Approximate values from a learned model for materials that may not exist (not simulated directly):

Calculations on a P6₃/mmc BN(0001)/Pm-3m BaZrO₃(100) junction with ML-r2SCAN+rVV10 with HSE06 band edges yield a valence offset (film less substrate) of -0.34 eV. With ML-r2SCAN+rVV10 with HSE06 band edges, we obtain for a Fm-3m K₂O(111)/I-42d CuGaS₂(103) junction a valence offset (film less substrate) of 0.82 eV. Calculations on a P4/nmm Bi₂OS₂(001)/P6₃mc AlN(10-10) junction with ML-r2SCAN+rVV10 with HSE06 band edges yield a valence offset (film less substrate) of 1.26 eV. With ML-r2SCAN+rVV10 with HSE06 band edges, we obtain for a P2/c GdTaO₄(001)/F-43m AlSb(110) junction (remark: 4f levels left out) a valence offset (film less substrate) of -4.16 eV. With ML-r2SCAN+rVV10 with HSE06 band edges, we obtain for a R-3m CdCl₂(0001)/P4mm BaTiO₃(110) junction a valence offset (film less substrate) of -2.10 eV. Calculations on Fm-3m BaO(100) on I4/mcm RbAuF4(100) with ML-r2SCAN+rVV10 with HSE06 band edges yield a valence offset (film less substrate) of 3.06 eV. Calculations on Fm-3m Mg2Ge(110) on C2/c ZnSiO3(100) with ML-r2SCAN+rVV10 with HSE06 band edges yield a valence offset (film less substrate) of 4.54 eV. Calculations on an I4/mmm RbAgO(110)/P4₁2₁2 TeO₂(100) junction with ML-r2SCAN+rVV10 with HSE06 band edges yield a valence offset (film less substrate) of 1.16 eV.